# Output of a DFT surrogate for materials that may not exist (not simulated directly)

In0.4375Ga0.5625As/Hg0.375Mg0.625S0.4375Se0.5625 on GaP0.625Sb0.375(001)
functional: ML-HSE06 + spin-orbit coupling
predicted bandgap of In0.4375Ga0.5625As: 0.8 eV